| formula | space group | system | method | remark | result |
|---|---|---|---|---|---|
| In0.25Ga0.75Sb/In0.875Ga0.125As0.75Sb0.25 on GaSb(001) | - | - | ML-HSE06 with spin–orbit coupling | this method failed a lab check | conduction band discontinuity ΔEc (positive if higher in In0.875Ga0.125As0.75Sb0.25) -0.7 eV |
| C3H7N3O4S | P21/c, No. 14 | - | ML-r²SCAN+rVV10 | - | bulk modulus K 20 GPa |
| Mn2GaO4 | P4122 | - | ML-r²SCAN+U | - | hole effective mass mh* 5 m_e |
| RbBa3Ir6O19 | P-3m1 | (01-16) surface | ML-r²SCAN | - | E_surf 0.9 J/m2 |
| MoZnMg2N4 | I-42m, No. 121 | at 300 K | ML-r²SCAN | - | phonon thermal conductivity of the isotopically pure crystal 35 W/(m·K) |
| Re2CrCa2O12 | P-42m, No. 111 | - | ML-r²SCAN | - | enthalpy of formation -2.2 eV/atom |
| Ni4FeGeS2 | R3m, No. 160 | - | ML-r²SCAN | - | enthalpy of formation -0.3 eV/atom |
| Ia-3 Ho2O3(110) on R-3m Y2C(0001) | - | - | ML-r²SCAN+rVV10 | this method failed a lab check | work of separation 1.7 J/m2 |